Approximate values from a learned model for known or invented materials (not first-principles results)

ML-r²SCAN+rVV10 predicts that Al-terminated LiAlO2(101) (γ-LiAlO2 structure) with a Ta(110) overlayer (remark: this method failed a lab check) has a work of separation of 2.29 J/m².
ML-r²SCAN+rVV10 gives monolayer WSi2N4 on Ti2CCl2 a unrelaxed work of separation of 0.29 J/m².
ML-r2SCAN meta-GGA predicts that SnHfRa2O6 (space group Fm-3m) has a bulk modulus of 161 GPa.
ML-r2SCAN meta-GGA predicts that the (Ir_B + B_Ir) defect complex in Ir4B (space group Pm) (charge: 0) has an energy to exchange two nearby atoms of 1.71 eV.
ML-r²SCAN+rVV10 gives the CdOsEr2 (201) surface (space group P4/mmm) a work function of 3.43 eV.
ML-r²SCAN+rVV10 predicts that Ag14Li3HBr18 (space group P31m) has a static dielectric constant of 7.0.
ML-r²SCAN+rVV10 with HSE06 band edges predicts that monolayer MoSi2N4 on Pd(111) (remark: this method failed a lab check) has an electron barrier of 0.70 eV.
ML-r2SCAN meta-GGA predicts that a neutral vacancy on the Zn sublattice (VZn) in Zn4Pd11Cu (space group P-42m) (Zn-rich growth conditions) has a formation energy of 2.57 eV.